Within ML-r²SCAN+rVV10, Tl₇GeTe₇AuS₂₀ (No. 2) is found to have a K/G of 2.18.

Within ML-r2SCAN, Pd₂Bi₅Ni₃Nb₅Se₁₅ (No. 7) is found to have a K/G of 1.98.

Cu₅SiAg₂GePd₁₂ (No. 129) was studied in ML-r2SCAN, where its K/G equals 3.64.

CoMn₅P₆O₂₄ (No. 1) was studied in ML-r²SCAN+U, where its K/G equals 2.96.

Within ML-r2SCAN, NbW₆Mo₅ intermetallic (No. 71) is found to have a K/G of 2.10.

lanthanum aluminum silicide (La₈Al₂Si) (No. 12) was studied in ML-r2SCAN, where its K/G equals 2.35.

Fe₇SN₂ (No. 225) was studied in ML-r2SCAN, where its K/G equals 3.03.

ScRhIn₂ intermetallic (No. 147) was studied in ML-r2SCAN, where its K/G equals 3.21.

Within ML-r2SCAN, PMg₂O₄ (No. 12) is found to have a K/G of 1.90.

Within ML-r2SCAN, ZrScTa6AgSe12 (Fddd) is found to have a K/G of 1.84.

palladium nickel germanide (PdNi₂Ge₄) (No. 12) was studied in ML-r2SCAN, where its K/G equals 2.25.

lanthanum zinc nickel sulfide (La₂ZnNiS₆) (No. 7) was studied in ML-r²SCAN+rVV10, where its K/G equals 2.36.

Within ML-r2SCAN, Mg5Ge6B4Rh (P-31m) is found to have a K/G of 1.92.

Within ML-r²SCAN+U, CdSb₂O₄ (No. 84) is found to have a K/G of 3.06.

Within ML-r2SCAN, Ti4HfTc2 (P-1) is found to have a K/G of 2.43.

Hf2ZnGa (P4/mmm) was studied in ML-r2SCAN, where its K/G equals 2.82.

Within ML-r2SCAN, Ga₄LuMg intermetallic (No. 124) is found to have a K/G of 2.05.

YCu₄Al₆ intermetallic (No. 187) was studied in ML-r2SCAN, where its K/G equals 1.99.

Within ML-r2SCAN, La4MnSn8 (F222) is found to have a K/G of 1.79.

Within ML-r2SCAN, Sc2Pd3Ni3 (Pmmm) is found to have a K/G of 2.31.

Within ML-r²SCAN+U, Ca4VGe2MoO12 (P-1) is found to have a K/G of 1.95.

Within ML-r²SCAN+U, Co₃NiCa₄Ge₈O₂₄ (No. 1) is found to have a K/G of 2.13.

Within ML-r2SCAN, Ti₂HN (No. 63) is found to have a K/G of 1.75.

Within ML-r2SCAN, palladium nitride (Pd₄N) (No. 221) is found to have a K/G of 4.13.

Within ML-r2SCAN, Sc₅Ti₄ intermetallic (No. 139) is found to have a K/G of 2.14.

Within ML-r2SCAN, ZnRbAsS₄ (No. 4) is found to have a K/G of 1.81.

Ba2CuGa4Sn3 (P-4m2) was studied in ML-r2SCAN, where its K/G equals 2.36.

RaNaAs₃O₆N₃H₃ (No. 12) was studied in ML-r2SCAN, where its K/G equals 2.04.

Ho2NbCo2Si4W2 (Cm) was studied in ML-r2SCAN, where its K/G equals 1.68.

Mn2VSbO8 (Amm2) was studied in ML-r²SCAN+U, where its K/G equals 2.17.

Nb₂As₃Po (No. 99) was studied in ML-r2SCAN, where its K/G equals 1.87.

Within ML-r²SCAN+U, LiV3O4(PO4)3 (P-1) is found to have a K/G of 1.45.